Learned estimates of DFT results for real and hypothetical materials (not simulated directly):

At the ML-r2SCAN+rVV10 level, amorphous Sn52Zr48 oxide (remark: a learned potential made the glass) shows a formation energy of -2.65 eV/atom.
According to ML-DFT (r2SCAN), Y12In2Sb3Au17 in P63/mmc has a shear modulus of 34.9 GPa.
At the ML-DFT (r2SCAN) level, a dilute Sn solute in Ag in Fm-3m shows a heat of solution from its element of 0.04 eV.
According to ML-DFT (r2SCAN), Ca3Hf on ZrO2 (remark: a learned potential made the glass) has a unrelaxed work of separation of 3.60 J/m².
At the ML-DFT (r2SCAN) level, TeWO6 in Fm-3m shows a bulk modulus of 201 GPa.
At the ML-DFT (r2SCAN) level, the Ga2AsSb (001)/VPt interface shows an interface energy of 0.78 J/m².
According to ML-r2SCAN+rVV10, NaLaSe4 in P4/nbm (at 300 K) has an isotopically pure lattice thermal conductivity of 1.66 W/(m K).
According to an ML model of the study of adsorption in HSE06+D4 (starting from r2SCAN's structures), Ni3Cu2(001) surface in I4/mmm has an adsorption energy of OH by HSE06+D4 of 0.02 eV.
At the ML-DFT (r2SCAN) level, Hf3V on amorphous HfO2 (remark: a learned potential made the glass) shows a unrelaxed work of separation of 4.06 J/m².
At the ML-r2SCAN+rVV10 level, bilayer Mo2PdSe6 (remark: this method failed a lab check) shows a work of separation of 0.352 J/m².
At the ML-hybrid DFT (HSE06) level, Zn3ScGaO6 in R3m shows an electronic permittivity of 3.72.
According to ML-DFT (r2SCAN), Zn9Fe4Ni2Ag3 in P4/mmm has an estimated band gap of 0.00 eV.